Estimates, from a fitted model

For each compound: ML-estimated fundamental band gap [eV]; ML-estimated thermal conductivity k [W/(cm K)]
Sn0.1Ge0.9S: 1.51 0.0107
CaBiTeMo: 0.14 0.0204
Na0.6K2.4EuSi3H2O10: 3.37 0.0250
AlGaZnSe4: 2.93 0.0273
BaLi2Ti0.1Ge0.9Se4: 2.16 0.0128
K10Zn4Ge3.95Sn0.05S17: 3.24 0.0121
Ba1.812H2.618I0.9S0.1: 3.01 0.0154
KYS1.85O0.15: 3.94 0.0320
Zn0.85S0.9Ga0.15P0.1: 2.88 0.0368
SrCs4Ge3Se9: 2.20 0.00450
B3Si5N9O: 5.20 0.204
AgGa5Ba4Se12: 2.13 0.0062
Cu0.65Ga0.615Ge0.3563Si0.0188S2: 2.35 0.0184
GdAgO2: 3.64 0.0471
Dy0.05Sc0.95MnO3: 1.39 0.0396
P42/mnm RbAg5Te3: 0.62 0.00190